Estimates, from a fitted model

ML-estimated mean atomic volume [Å³]:
Ba2CuP6S17.3Se0.7 | 24.7
MnC2S4F2 | 19.63
Cu5Se6C6 | 18.08
LuCs3SbP | 41.7
ZnNa2PO4F | 12.01
MnScAs | 16.86
KH2C3BrS3 | 18.62
Fe0.1Y1.9O3 [Ia-3] | 14.54
FeSi0.9Ti0.1F6 | 12.12
NdBaCsGe2O7 [P21/c] | 17.34
In2Cs3B3Se9 | 30.8
Cl4ORbV | 25.5
IrAgCrHoO8 | 12.84
Cu2Bi2Rb7Br17 | 34.4
Li0.95Cs0.05I | 28.7
CdSbO2Br | 19.10
HoMgGa | 22.2
Rb0.05K0.95EuMn2Be2O6F | 11.85
Li2K4Si6O15 | 13.90
CrAs4H6C6S2 | 15.61
FeZn3YSrO7 | 13.03
CuFeHoSrO5 | 12.12
Cr5RbSe8 | 21.3
AlCu3Na3P4 [P63mc] | 17.83